{"formula": "amorphous B0.66Zn0.34O1.33", "xc": "ML-r2SCAN+rVV10", "remark": "a learned potential made the glass", "modulus of elasticity in tension [GPa]": 59}
{"formula": "amorphous B0.64Al0.23Si0.13O1.565", "xc": "ML-r2SCAN+rVV10", "remark": "a learned potential made the glass", "modulus of elasticity in tension [GPa]": 44.0}
{"formula": "amorphous Fe30Ni35B24Sc11", "xc": "ML-r2SCAN", "remark": "a learned potential made the glass; the modulus is about 15% above a fully relaxed glass's", "modulus of elasticity in tension [GPa]": 143}
{"formula": "amorphous Hf0.65La0.17Ba0.12Al0.06O1.765", "xc": "ML-r2SCAN+rVV10", "remark": "a learned potential made the glass", "modulus of elasticity in tension [GPa]": 107}
{"formula": "amorphous La0.51Hf0.49O1.745", "xc": "ML-r2SCAN+rVV10", "remark": "a learned potential made the glass", "modulus of elasticity in tension [GPa]": 103}
{"formula": "amorphous SiLaZrOxNy (Si:La:Zr = 67:20:13, O:N = 80:20)", "xc": "ML-r2SCAN+rVV10", "remark": "a learned potential made the glass", "modulus of elasticity in tension [GPa]": 95}
{"formula": "Co0.66Fe0.19B0.15 glass", "xc": "ML-r2SCAN", "remark": "a learned potential made the glass; the modulus is about 15% above a fully relaxed glass's", "modulus of elasticity in tension [GPa]": 169}
{"formula": "amorphous InCaOxNy (In:Ca = 72:28, O:N = 56:44)", "xc": "ML-r2SCAN+rVV10", "remark": "a learned potential made the glass", "modulus of elasticity in tension [GPa]": 88}
{"formula": "amorphous Ge0.85Zr0.15O2", "xc": "ML-r2SCAN+rVV10", "remark": "a learned potential made the glass", "modulus of elasticity in tension [GPa]": 51.6}
{"formula": "amorphous Sn0.51Al0.36Nb0.08Si0.05O1.86", "xc": "ML-r2SCAN+rVV10", "remark": "a learned potential made the glass", "modulus of elasticity in tension [GPa]": 136}
{"formula": "amorphous Ge25Ag24Sb13Se38", "xc": "ML-r2SCAN+rVV10", "remark": "a learned potential made the glass", "modulus of elasticity in tension [GPa]": 35.9}
{"formula": "amorphous Al0.75Sn0.2Hf0.05O1.625", "xc": "ML-r2SCAN+rVV10", "remark": "a learned potential made the glass", "modulus of elasticity in tension [GPa]": 160}